1. Si4Ga5 (space group I4/mmm): ML-DFT (r2SCAN) G-modulus 33 GPa